Estimates from a network trained on simulations for possibly hypothetical materials (not first-principles results)

A neutral Si vacancy defect in LaSi4 [I4/mmm, no. 139] (Si-rich) was studied in ML-r2SCAN meta-GGA, where its formation energy equals -0.23 eV.
A neutral Si vacancy defect in Hf3Si2S [Pmmn, no. 59] (Si-rich) was studied in ML-r2SCAN meta-GGA, where its formation energy equals 2.51 eV.
A neutral Hf vacancy defect in HfSn2S4 [Pbam, no. 55] (Hf-rich) was studied in ML-r2SCAN meta-GGA, where its formation energy equals 7.21 eV.
A neutral O vacancy defect in KTl11SbNb3O16 [P1, no. 1] (O-rich) was studied in ML-r2SCAN meta-GGA, where its formation energy equals 2.76 eV.
A neutral O vacancy defect in ZrTiV2Ag2O10 [P2_1/c, no. 14] (O-rich) was studied in ML-r2SCAN meta-GGA, where its formation energy equals 3.69 eV.
A neutral Cu vacancy defect in Cu3BiSe4 [Pmn2_1, no. 31] (Cu-rich) was studied in ML-r2SCAN meta-GGA, where its formation energy equals 0.80 eV.
A neutral Ba vacancy defect in Ba2Hg [I4/mmm, no. 139] (Ba-rich) was studied in ML-r2SCAN meta-GGA, where its formation energy equals 1.21 eV.
A neutral As vacancy defect in BaIn6Hg2As2Au4 [I-4m2, no. 119] (As-rich) was studied in ML-r2SCAN+rVV10, where its formation energy equals 1.37 eV.